{"formula": "ScNi2Ga deposited on O-terminated diamond(111)", "xc": "ML-r2SCAN with HSE06 band edges", "remark": "this method failed a lab check", "φ_Bn [eV]": 4.22}
{"formula": "BaTiO3/La0.5Y0.5Al0.75Lu0.25O3 on SrTiO3(001)", "xc": "an ML model of a dielectric-dependent hybrid + spin-orbit coupling", "remark": "this method failed a lab check", "valence band offset (BaTiO3 relative to La0.5Y0.5Al0.75Lu0.25O3) [eV]": 0.16}
{"formula": "NdYSe2O7", "sg": "I4_1/a", "xc": "ML-r2SCAN+U", "direction-averaged coefficient of linear thermal expansion (CLTE) at room temperature [ppm/°C]": 10.3}
{"formula": "melt-quenched amorphous arsenic-tellurium-selenium (25 at.% As, 14 at.% Te and 61 at.% Se)", "xc": "ML-r2SCAN+rVV10", "remark": "a learned potential made the glass", "ΔE_form [eV per atom]": 0.02}
{"formula": "YSn3 deposited on AlSb(110)", "xc": "ML-r2SCAN with HSE06 band edges", "remark": "this method failed a lab check", "φ_Bn [eV]": 0.90}
{"formula": "Ge20O19", "sg": "I4/m", "xc": "ML-HSE06", "estimated E_gap [eV]": 2.34}
{"formula": "CoSbS", "sg": "P213", "xc": "ML-r2SCAN", "hole effective mass [m0]": 0.59}
{"formula": "AlGaSb (Al content 31.25%)/In0.5625Ga0.4375P0.5Sb0.5 interface, coherently strained to (001)-oriented GaSb", "xc": "ML-HSE06 + spin-orbit coupling", "remark": "this method failed a lab check", "valence band offset (Al0.3125Ga0.6875Sb relative to In0.5625Ga0.4375P0.5Sb0.5) [eV]": 0.19}